The room-temperature ML-estimated ΔH_f in LiZnF3 is -2.87 eV/atom.
The ML-estimated heat of formation of PrGa3H12 is usually quoted as -0.12 eV atom⁻¹.